Machine-learning estimates, not calculations

4H-SiC [P63mc], nearest-neighbour configuration of the P-on-Si substitution and the Cu_C substitutional defect; estimated HSE06 (remark: shallow levels aren't counted); transition level above valence band (0/-1): 1.63 eV
α-quartz SiO2, arsenic substituting for silicon paired with hafnium in place of one silicon atom; ML-estimated HSE06; binding energy of the complex formed via As_Si(+1) + Hf_Si(0) → As_Si–Hf_Si(+1): 0.26 eV